A fitted model's guesses for real and hypothetical materials.

Task: estimate the ML-r²SCAN with HSE06's shift result for amorphous Al0.58Lu0.42Ox (remark: a learned potential made the glass; this method failed a lab check).
Answer: estimated Tauc gap 5.5 eV

Task: estimate the ML-r²SCAN+rVV10 result for AlIn3Ni2Sb3Au (P3m1, trigonal).
Answer: energy of formation -0.2 eV per atom

Task: estimate the ML-r²SCAN on a learned potential's paths result for Ti vacancy migration in Ti8B2Sn (C2/m, monoclinic) (path: the easiest).
Answer: migration barrier 0.9 eV

Task: estimate the ML-r²SCAN+rVV10 result for the (11-20) face of intermetallic W3MoFe8 (P3m1, trigonal).
Answer: work function 4.3 eV

Task: estimate the ML-r2SCAN meta-GGA result for the barium yttrium oxide Ba3Y4O9 (R32, rhombohedral).
Answer: energy of formation -3.5 eV per atom

Q: What does ML-r2SCAN meta-GGA give for the (101) face of cesium scandium arsenide Cs3ScAs2 (Ibam, orthorhombic)?
A: The ionization potential is 2.0 eV.

Q: What does ML-r²SCAN+rVV10 give for BiCsGe2Te6 (R3)?
A: The estimated band gap is 1.0 eV.

Q: What does ML-r2SCAN meta-GGA give for intermetallic U2NbSn4Pd3 (P-62m, hexagonal)?
A: The plasma frequency is 2.0 eV.

Q: What does ML-r²SCAN with HSE06 band edges give for YRh5 on 6H-SiC(0001) (remark: this method failed a lab check)?
A: The electron barrier is 1.1 eV.

Q: What does ML-r²SCAN+rVV10 give for amorphous Ga0.36Si0.34Te0.3 (remark: a learned potential made the glass)?
A: The Young's modulus is 58 GPa.

Task: estimate the ML-r2SCAN meta-GGA result for the radium copper mercury oxide Ra2CuHgO4 (P4/mmm, tetragonal).
Answer: estimated band gap 0.3 eV

Task: estimate the ML-r2SCAN meta-GGA result for amorphous Ga97Al3 oxynitride with 17% N (remark: a learned potential made the glass).
Answer: formation energy -2.0 eV/atom

Task: estimate the ML-r²SCAN+rVV10 result for Li2CuPtBr6 (P1).
Answer: mean electron mass 6 electron masses

Q: What does ML-r2SCAN meta-GGA give for the beryllium cadmium tin arsenide BeCdSn2As4 (I-42m, tetragonal) (remark: without LO-TO splitting)?
A: The top optical phonon is 484 cm⁻¹.

Task: estimate the ML-r²SCAN+rVV10 with HSE06 band edges result for a ScAl3(100) contact on AlGa3N4(010) [wurtzite (11-20)] (remark: this method failed a lab check).
Answer: electron barrier 1.2 eV

Task: estimate the ML-r²SCAN+rVV10 result for Ru-terminated RuSi(111) with a Ru(0001) overlayer (remark: this method failed a lab check).
Answer: work of separation 4.3 J/m²

Task: estimate the ML-r²SCAN+rVV10 result for Mo2SeSF2 (P-1) (temperature: 300).
Answer: mean lattice thermal conductivity with one isotope of each element at 300 K by the Boltzmann equation in r2SCAN 10 W/(m K)

Task: estimate the ML-r2SCAN meta-GGA result for amorphous B73N27 at 2.564 g/cm³ (remark: a learned potential made the glass).
Answer: static dielectric constant 12

Q: What does an ML model of a learned potential give for amorphous silicon strontium oxynitride (Si0.86Sr0.14O0.93N0.62)?
A: The density is 2.9 g/cm³.

Task: estimate the ML-r2SCAN meta-GGA result for Hg2CuBS4 (Pmn21, orthorhombic).
Answer: hole mass 1.1 m_e

Task: estimate the ML-r²SCAN+rVV10 result for Ca8Sb5S (I-4).
Answer: shear modulus 23 GPa

Task: estimate the ML-r²SCAN+rVV10 with HSE06 band edges result for a Zr(10-10) contact on cubic CuI(111)B, fit 4 (remark: this method failed a lab check).
Answer: electron barrier 1.5 eV

Q: What does ML-r2SCAN meta-GGA give for amorphous SiO2/HfO2 with an oxide layer of Y, at 3.6×10¹⁴ cations/cm² (remark: a learned potential made the glass; this method failed a lab check; the HfO2 is largely crystalline)?
A: The threshold shift is -0.39 V.

Q: What does ML-r²SCAN+rVV10 with HSE06 band edges give for Ba4Ta2O9(0001) deposited on TlInS2(0001)?
A: The valence offset (film less substrate) is -2.1 eV.

Q: What does ML-r2SCAN meta-GGA give for intermetallic Sr3Mg4 (I4/mmm, tetragonal)?
A: The plasma frequency is 4.1 eV.

Task: estimate the ML-PBEsol + spin-orbit coupling result for MgGaTe6IrPd4 (Cm, monoclinic).
Answer: resistivity at 300 K 72 μΩ cm

Task: estimate the ML-r2SCAN meta-GGA result for Li7O2Br3 (I4/mmm).
Answer: hole mass 2.6 m_e

Task: estimate the ML-r²SCAN+rVV10 with HSE06 band edges result for BeAl2O4(100) with a TiN(001) overlayer.
Answer: electron barrier 4.3 eV

Q: What does ML-r2SCAN meta-GGA give for the Ge–Sr exchange defect in Sr3BaSiGe3N8 (P42/mmc, tetragonal) (charge: 0)?
A: The energy to exchange two nearby atoms is 4.9 eV.

Task: estimate the ML-r2SCAN meta-GGA result for silicon dissolved at low concentration in bcc molybdenum.
Answer: heat of solution from its element -0.5 eV

Q: What does ML-r²SCAN+rVV10 give for Mg14Ca7H12S3Cl24 (R-3, rhombohedral)?
A: The estimated band gap is 4.7 eV.

Task: estimate the ML-r²SCAN+rVV10 result for amorphous Ga78In13Ta9 oxide (remark: a learned potential made the glass).
Answer: density 5.8 g/cm³